Surrogate-model predictions

crystal & symmetry & case & functional & remark & result \\
\hline
4H-SiC & - & nearest-neighbor pair of an extra, interstitial Fe atom and a F atom at an interstitial site & surrogate HSE06 & - & binding energy of the complex formed via F_i(+1) + Fe_i(+1) → F_i–Fe_i(+2) 0.29 eV \\
A-type La2O3 & - & substitutional Ge on the La site adjacent to the I-on-O substitution & surrogate HSE06 & - & fixed-charge binding energy for Ge_La(-3) + I_O(-1) → Ge_La–I_O(-4) 1.28 eV \\
m-HfO2 & - & nearest-neighbor pair of interstitial Fe and substitutional Sr on the Hf sublattice & estimated HSE06 & - & binding energy (positive if they attract) (Sr_Hf(-2) + Fe_i(+2) → Sr_Hf–Fe_i(0)) 1.42 eV \\
wurtzite GaN & - & complex of Mg in place of one Ga atom and a missing Ga atom & ML-estimated HSE06 & - & binding energy at E_F = mid-gap -0.15 eV \\
zinc-blende GaSb & - & substitutional Se on the Sb site with O at a site normally held by Sb as its nearest neighbour & surrogate HSE06 & - & binding energy for all-neutral constituents 0.88 eV \\
wurtzite AlN & - & Fe atom occupying an Al site next to substitutional Zn on the Al sublattice & ML-estimated HSE06 & - & fixed-charge binding energy (q = 0) 0.34 eV \\
rock-salt MgO & - & B on Mg's site next to Nb on Mg's site & estimated HSE06 & - & binding energy (positive if they attract) (B_Mg(+1) + Nb_Mg(0) → B_Mg–Nb_Mg(+1)) 1.04 eV \\
Co & P63/mmc & Si_Co + V_Co complex, hcp & surrogate r2SCAN & - & migration barrier 0.75 eV \\
corundum (Al2O3) & - & Ga on Al's site next to Li on Al's site & ML-estimated HSE06 & shallow levels aren't counted & ε(+1/0) − E_V 0.76 eV \\
β-Ga2O3 & - & Mo on Ga's site next to Zr on Ga's site & ML-predicted HSE06 & shallow levels aren't counted & +3/+2 thermodynamic level below the CBM 2.48 eV \\
diamond cubic Si & - & Pt_Si-Si_i pair & estimated HSE06 & shallow levels aren't counted & distance of the +2/+1 level below the conduction band 0.91 eV \\
wurtzite ZnO & P63mc & In on Zn's site next to interstitial Be & ML-HSE06 & - & equilibrium binding energy at mid-gap -1.1 eV \\
In0.5Ga0.5As, with In and Ga in alternate (001) planes (the real alloy is mostly random) & - & Li on In's site next to Nb on Ga's site & ML-predicted HSE06 & - & binding energy in the neutral charge state 1.6 eV \\
SiGe, ordered as zinc blende (the real alloy is random) & - & chromium in place of one germanium atom paired with the germanium vacancy & ML-HSE06 & shallow levels aren't counted & transition level above valence band (+1/0) 0.01 eV \\
rhombohedral LaAlO3 & - & Si on Al's site next to interstitial Be & ML-estimated HSE06 & shallow levels aren't counted & transition level above valence band (+3/+1) 4.47 eV \\
monoclinic ZrO2 & P21/c & one Hf atom in place of a host Zr atom directly beside interstitial Cr & ML-predicted HSE06 & - & defect-pair binding energy for Hf_Zr(0) + Cr_i(0) → Hf_Zr–Cr_i(0) 0.06 eV \\